Rough figures, taken from calculations and perturbed at random.

Checked the approximate r²SCAN upper bound on the 3D migration barrier for $\mathrm{He_{i}}$ diffusion in tetragonal tin(IV) oxide (No. 136, rutile, net charge 0) and got about 1.6 eV.
The predicted binding energy (neutral pair from neutral constituents, positive = bound) for B on Si's site next to interstitial Fe in diamond cubic Si (Fd-3m), using approximate HSE06, is about 2.26 eV.
The predicted conduction band lineup (Sc$_{0.7}$Al$_{0.3}$O$_{1.5}$ measured from GaN) for amorphous Sc$_{0.7}$Al$_{0.3}$O$_{1.5}$ on GaN (remark: a learned potential made the glass; this method failed a lab check: barrier for electrons), using approximate r2SCAN with hybrid band edges, is about 1.82 eV.
With exchange and correlation described by approximate HSE06, the valence band lineup (Si$_{0.75}$Ge$_{0.25}$ measured from Si) for the Si$_{0.75}$Ge$_{0.25}$/Si(001) interface (remark: the alloy is an ordered stand-in) is about 0.1 eV.
In this work, the (−/0) acceptor level below the conduction band for a lutetium–lithium defect pair ($\mathrm{Lu_{Hf}}$–$\mathrm{Li_{i}}$) in monoclinic hafnium(IV) oxide (No. 14) (remark: some electrons of Lu_Hf–Li_i(-1) may be the host's own) at the approximate HSE06 level is about 0.1 eV.
The approximate HSE06 value of the (0/2+) transition level below the conduction band for O on N's site next to S on N's site in wurtzite GaN (P63mc) is about 0.25 eV.
As for Al substituting for Ge or Si at the Si$_{0.75}$Ge$_{0.25}$/Si(110) heterointerface (2D concentration of 1.19×10¹⁴ atoms per cm²) (remark: the alloy is an ordered stand-in), the relative energy E$_{rel}$ on an interior Si lattice site (main interface site taken as zero) with approximate r²SCAN comes out at about 0.14 eV.
Our approximate HSE06 estimate of the binding energy (neutral pair from neutral constituents, positive = bound) for an arsenic–hydrogen defect pair ($\mathrm{As_{Ga}}$–$\mathrm{H_{i}}$) in zinc-blende gallium monoarsenide is 1.97 eV.
Evaluating the dopant energy at the interface relative to that in bulk GaN for the AlN/GaN(0001) heterostructure with an interfacial N atom replaced by P (2D concentration of 2.85×10¹⁴ atoms per cm²) with approximate r²SCAN gives 0.04 eV.
Our approximate r²SCAN estimate of the upper bound on the 3D migration barrier for $\mathrm{Cu_{i}}$ diffusion in tetragonal zirconium(IV) silicate (No. 141, zircon-type, doubly positive, unpaired electrons: 1) is about 2.5 eV.
Turning to a bismuth–vacancy defect pair ($\mathrm{Bi_{Ge}}$–$\mathrm{V_{Ge}}$) in diamond-cubic germanium, the approximate HSE06 binding energy (neutral pair from neutral constituents, positive = bound) amounts to about 2.39 eV.
For a carbon–molybdenum defect pair ($\mathrm{C_{O}}$–$\mathrm{Mo_{In}}$) in bixbyite diindium trioxide (remark: a level of C_O–Mo_In may be missing), the metastable (3+/4+) transition level below the conduction band expected from approximate HSE06 is about 1.88 eV.
If approximate PBE0 is used for Mg on Zn's site next to a vacancy of Ga in InGaZnO4 (P2/m, an ordered alloy), the resulting metastable (3−/2−) triple acceptor level above the valence band is 2.12 eV.
The approximate HSE06 prediction for the binding energy (Fermi level at the host's own trapped hole's level, positive = bound) of an aluminum–carbon defect pair ($\mathrm{Al_{Hf}}$–$\mathrm{C_{O}}$) in monoclinic ordered Hf$_{0.5}$Zr$_{0.5}$O$_2$ (No. 7, ordered mixed crystal) (remark: the host may rearrange around Al_Hf–C_O(+5); Al_Hf–C_O(+5) may not be converged; the host may rearrange around Al_Hf(+1); the host may rearrange around C_O(+6); C_O(+6) may not be converged) is 2.39 eV.
Note that the approximate HSE06 (−/0) acceptor level above the valence band for a tin–sodium defect pair ($\mathrm{Sn_{Si}}$–$\mathrm{Na_{i}}$) in α-quartz silicon(IV) oxide (remark: the host may rearrange around Sn_Si–Na_i(-1)) is 5.5 eV.
Our approximate r2SCAN+rVV10 estimate of the ideal work of separation (unrelaxed) for monolayer arsenene on NiSi2(111) (remark: the sheet didn't stay whole) is 0.69 J/m2.
The predicted valence band lineup (MoSeS measured from Mo$_{0.75}$W$_{0.25}$Te$_2$) for 1L-Mo$_{0.75}$W$_{0.25}$Te$_2$/1L-MoSeS (remark: this method failed a lab check: barrier for holes), using approximate r2SCAN+rVV10 with HSE06 band edges, is about -1.0 eV.
